Estimated by a model fitted to DFT

Tc(0001)/NaCl(100) interface
functional: surrogate r2SCAN+rVV10
remark: this method failed a lab check: work of separation
work of separation (WoS): 0.48 J m-2

In(110)/Ti$_{2}$GaC(10$\bar{1}$0) interface
functional: surrogate r2SCAN+rVV10
work of separation (WoS): 1.7 J m-2

YGa$_{2}$(11$\bar{2}$0)/GaAs(111)B interface
functional: surrogate r2SCAN+rVV10
remark: this method failed a lab check: work of separation
work of separation (WoS): 1.94 J m-2

IrAs$_{3}$(100)/ZnTe(100) interface
functional: surrogate r2SCAN+rVV10
work of separation (WoS): 0.8 J m-2

Mo(111)/InSb(111)A interface
functional: surrogate r2SCAN+rVV10
remark: this method failed a lab check: work of separation
work of separation (WoS): 2.84 J m-2

SrRuO$_{3}$(010)/Pd$_{7}$Se$_{2}$(001) interface
functional: surrogate r2SCAN+rVV10
work of separation (WoS): 1.98 J m-2

P63/mmc La(0001) on Pm-3m HoTl(100)
functional: surrogate r2SCAN+rVV10
work of separation (WoS): 2.26 J m-2

Ag$_{2}$SO$_{4}$(011)/NaI(110) interface
functional: surrogate r2SCAN+rVV10
work of separation (WoS): 0.71 J m-2

Nb$_{3}$Si(100)/Fe$_{2}$O$_{3}$(01$\bar{1}$2) interface
functional: surrogate r2SCAN+rVV10
remark: this method failed a lab check: work of separation
work of separation (WoS): 2.62 J m-2

SnO$_{2}$(100)/CsF(100) interface
functional: surrogate r2SCAN+rVV10
work of separation (WoS): 0.36 J m-2

Ag(111) on HfC(110)
functional: surrogate r2SCAN+rVV10
remark: this method has passed no lab check, and failed one on pairs that react
interfacial cleavage energy: 2.66 J m-2

P6/mmm YB2(10-11) on Fm-3m Rb2O(111)
functional: surrogate r2SCAN+rVV10
remark: this method failed a lab check: work of separation
work of separation (WoS): 0.46 J m-2

Ti(10$\bar{1}$0)/LiCl(100) interface
functional: surrogate r2SCAN+rVV10
remark: this method failed a lab check: work of separation
work of separation (WoS): 0.78 J m-2

Ta$_{4}$AlC$_{3}$(0001)/Ta$_{5}$B$_{6}$(010) interface
functional: surrogate r2SCAN+rVV10
work of separation (WoS): 6.14 J m-2

NbTe$_{4}$(110)/SiTe$_{2}$(10$\bar{1}$0) interface
functional: surrogate r2SCAN+rVV10
work of separation (WoS): 0.25 J m-2

WTe$_{2}$(001)/PtCoO$_{2}$(01$\bar{1}$2) interface
functional: surrogate r2SCAN+rVV10
work of separation (WoS): 0.73 J m-2

Hf$_{3}$AlN(001)/Sb$_{2}$Te(0001) interface
functional: surrogate r2SCAN+rVV10
work of separation (WoS): 1.87 J m-2

HoTe(100)/ScPO$_{4}$(110) interface
functional: surrogate r2SCAN+rVV10
remark: this method failed a lab check: work of separation
work of separation (WoS): 0.73 J m-2

Pm-3n Mo3Ge(100) on P4/mbm KAlF4(001)
functional: surrogate r2SCAN+rVV10
remark: this method failed a lab check: work of separation
work of separation (WoS): 0.47 J m-2

ThN(100)/LaCuOS(001) interface
functional: surrogate r2SCAN+rVV10
remark: this method failed a lab check: work of separation
work of separation (WoS): 2.06 J m-2

NbSe$_{3}$(001)/4H SiC(11$\bar{2}$0) interface
functional: surrogate r2SCAN+rVV10
remark: this method failed a lab check: work of separation
work of separation (WoS): 0.89 J m-2

CoGe(001)/RuS$_{2}$(100) interface
functional: surrogate r2SCAN+rVV10
remark: this method failed a lab check: work of separation
work of separation (WoS): 2.2 J m-2

MgB$_{2}$(0001)/ZrGe(001) interface
functional: surrogate r2SCAN+rVV10
work of separation (WoS): 3.39 J m-2

Ta$_{2}$Se$_{3}$(10$\bar{1}$)/Ag$_{2}$BaSnS$_{4}$(001) interface
functional: surrogate r2SCAN+rVV10
remark: this method failed a lab check: work of separation
work of separation (WoS): 0.37 J m-2